Q: What does ML-r2SCAN meta-GGA give for CoPd₄Ga in Pmmm?
A: The intensity reflection coefficient at 650 nm is 64.2 %.

Task: estimate the ML-r2SCAN shifted to the HSE06 gap result for Ba6Hf6Si9Ag2O37 in Cm.
Answer: direct optical absorption coefficient α at λ = 589 nm 0.0 per μm